| compound | functional | remark | ideal work of separation [J/m^2] |
|---|---|---|---|
| TiAl-ended Ti3AlN(001)/Re(0001) interface | ML-r2SCAN+rVV10 | this method failed a lab check | 4.09 |